ML-r2SCAN with HSE06 band edges predicts that Zr-site Fe (Fe_{Zr}) in orthorhombic ZrPbO3 (Pbam) (under the most favorable growth conditions for the defect) (remark: further charges may be stable) has a defect formation energy E^f for a mid-gap Fermi level of 0.1 eV.
ML-r2SCAN gives monoclinic Ba6LaZr3Sb3Rh8 (P2_1) a formation energy from the elements of -0.8 eV atom⁻¹.
ML-r2SCAN predicts that monoclinic Zn2Pd4Ti3 (C2/m) has an intraband plasma frequency of 2.6 eV.
ML-r2SCAN gives tetragonal Zn3MgS4(102) surface (I-42m) (from the bulk band edges) a VBM depth below vacuum of 6.4 eV.
ML-r2SCAN gives paradamite (Zn2AsO5H) (at a temperature of 300 K) a monoisotopic lattice thermal conductivity of 3 W m-1 K-1.
ML-r2SCAN with HSE06 band edges predicts that Rh2Sb on Ge(111) (remark: this method failed a lab check) has an n-SBH of 0.7 eV.
ML-HSE06 predicts that a neutral vacant O site (Va_{O}) in triclinic Nb2HoTbBa4O12 (P-1) (O-rich) has a formation energy of 6.4 eV.
ML-HSE06 gives orthorhombic FeInP (Cmcm) an estimated energy gap of 0.0 eV.